Surrogate-model predictions

Crystal & Method & Remark & Work of separation W_sep [J m⁻²] \\
\hline
SmRh(110) on a Nb6C5(11-1) substrate & ML-r2SCAN+rVV10 & - & 3.07 \\
Na(110) on a MgB7(010) substrate & ML-r2SCAN+rVV10 & this method failed a lab check: work of separation & 1.33 \\
Pm-3m SrHg(100) on P63/mmc Ti3AlC2(0001) & ML-r2SCAN+rVV10 & - & 2.61 \\
Li(100) on a Nb4N5(100) substrate & ML-r2SCAN+rVV10 & - & 2.54 \\
R-3m Sb(01-15) on P4/nmm LaCuOS(001) & ML-r2SCAN+rVV10 & this method failed a lab check: work of separation & 0.91 \\
Fm-3m Rh2P(100) on P213 PdGa(100) & ML-r2SCAN+rVV10 & - & 3.47 \\
film of Y(0001) on Co-ended FeSi-structured CoSi(111) & ML-r2SCAN+rVV10 & this method has passed no lab check, and failed one on pairs that react & 3.6 \\
NdTe(100) on a tetragonal MoO2(001) substrate & ML-r2SCAN+rVV10 & - & 1.74 \\
PdCoO2(0001) on a VN(100) substrate & ML-r2SCAN+rVV10 & - & 3.25 \\
Pm-3m LiTl(111) on P6/mmm YSi2(10-10) & ML-r2SCAN+rVV10 & - & 1.21 \\
SrAg5(11-21) on a PtSb(10-10) substrate & ML-r2SCAN+rVV10 & - & 1.5 \\
Sc5Ge3(10-10) on a ZrOS(110) substrate & ML-r2SCAN+rVV10 & this method failed a lab check: work of separation & 2.31 \\
P42/mnm IrO2(100) on Fddd TiGe2(010) & ML-r2SCAN+rVV10 & - & 3.78 \\
film of Ir(111) on FeSi-structured RhSi(110) & ML-r2SCAN+rVV10 & this method has passed no lab check, and failed one on pairs that react & 3.89 \\
MgAl2C2(0001) on a GaSb(111)A substrate & ML-r2SCAN+rVV10 & - & 0.81 \\
PbBi2S4(001) on a CdSnP2(110) substrate & ML-r2SCAN+rVV10 & - & 0.87 \\
BaO2(001) on a ZnCN2(110) substrate & ML-r2SCAN+rVV10 & - & 0.51 \\
LiGa(110) on an YScO3(100) substrate & ML-r2SCAN+rVV10 & this method failed a lab check: work of separation & 1.06 \\
SiO2(100) [I-42d] on a SrCl2(110) substrate & ML-r2SCAN+rVV10 & - & 1.66 \\
MgPd(111) on a ZrTe3(001) substrate & ML-r2SCAN+rVV10 & - & 1.35 \\
Ir2Si(001) on a MgCl2(0001) substrate & ML-r2SCAN+rVV10 & this method failed a lab check: work of separation & 0.3 \\
In(001) on a SrCN2(01-12) substrate & ML-r2SCAN+rVV10 & this method failed a lab check: work of separation & 0.44 \\
Ti(0001) on a BaCu2O2(112) substrate & ML-r2SCAN+rVV10 & this method failed a lab check: work of separation & 3.98 \\
HfRu(110) on a Nb5B6(010) substrate & ML-r2SCAN+rVV10 & - & 4.65 \\